ML estimates (not simulated directly)

ML-r2SCAN with HSE06 band edges run on interface between RhBi and Ge(111) (remark: this method failed a lab check) finished: electron barrier = 0.66 eV
ML-r2SCAN with HSE06 band edges run on Si3N4 (space group P63/m), Fe on Si's site (remark: further charges may be stable) finished: transition level above valence band (0/-1) = 1.18 eV